Surrogate-model predictions for possibly hypothetical materials (not first-principles results)

K15CuSi16O16N16 [Pmn21], N migration by the vacancy mechanism, charge: 3, path: the easiest by ML-HSE06 on a learned potential's paths => migration barrier 1.81 eV
amorphous Si12Se59Te29 by an ML model of a learned potential => density 4.33 g/cm³
hexagonal AcAl3 [P6_3/mmc] by ML-r2SCAN => estimated band gap 0.00 eV
Cd on a-ZrO2 by ML-r2SCAN (remark: a learned potential made the glass; this method failed a lab check) => effective work function 3.86 eV
trigonal ZnPdSO6 [P-31c] by ML-r2SCAN => static permittivity 13.7
(100) triclinic Sr8Ru4WTeO24 surface [P-1] by ML-r2SCAN => ionization potential 4.88 eV
(10-1) monoclinic Cs6MgCu3Te7 surface [P2_1/m] by ML-r2SCAN => ionization potential 3.10 eV
SiO2/HfO2 (amorphous, oxide dipole layer with Ta/P = 75/25) by ML-r2SCAN (remark: a learned potential made the glass; this method failed a lab check; the HfO2 is largely crystalline) => threshold shift -0.307 V
a-Si0.9B0.1O1.19N0.51/4H-SiC by ML-r²SCAN with hybrid band edges (remark: a learned potential made the glass; this method failed a lab check) => electron barrier 2.71 eV
amorphous Fe76Al10Ti9Zr5 oxide by ML-r2SCAN (remark: a learned potential made the glass) => static dielectric constant 16.3
F3Mg(CO3)(PO4) [P-1] by ML-HSE06 => energy of formation -1.99 eV per atom
Eu2(SeO3)2(SeO4) [P21/c], Se vacancy by ML-HSE06 (remark: further charges may be stable) => transition level above valence band (0/-1) 1.56 eV